# Output of a DFT surrogate (not calculations)

crystal & space group & functional & bulk modulus [GPa] \\
\hline
monoclinic Mg$_{6}$Ni$_{3}$Fe$_{2}$O$_{12}$ & C2/m, #12 & ML-r²SCAN+U & 177 \\
triclinic Sr$_{8}$ZnCoPd$_{2}$Au$_{2}$ & P$\bar{1}$, #2 & ML-DFT-r2SCAN & 28.7 \\
tetragonal V$_{8}$MoIr$_{2}$Ru & I4/mmm, #139 & ML-DFT-r2SCAN & 256 \\
trigonal NiTiWO$_{6}$ & P$\bar{3}$1c, #163 & ML-r²SCAN+U & 166 \\
tetragonal BiCdGeS$_{4}$ & P4/nnc, #126 & ML-DFT-r2SCAN & 22.1 \\
orthorhombic Ti$_{3}$Fe$_{3}$Ni$_{2}$Rh$_{10}$ & Pmmm, #47 & ML-DFT-r2SCAN & 223 \\
cubic Zn$_{3}$Co$_{4}$Tl$_{4}$ & I$\bar{4}$3m, #217 & ML-r²SCAN+rVV10 & 86 \\
Pd2Ga5Ge & P-3m1 & ML-DFT-r2SCAN & 92 \\
rhombohedral HfZn$_{6}$In$_{2}$Ni$_{6}$Sn$_{3}$ & R$\bar{3}$m, #166 & ML-r²SCAN+rVV10 & 121 \\
orthorhombic Ta$_{6}$PtSn & Cmm2, #35 & ML-DFT-r2SCAN & 213 \\
rhombohedral GaLaSe & R$\bar{3}$m, #166 & ML-r²SCAN+rVV10 & 58 \\
tetragonal SrYCo$_{2}$Si$_{2}$ & P4mm, #99 & ML-DFT-r2SCAN & 53 \\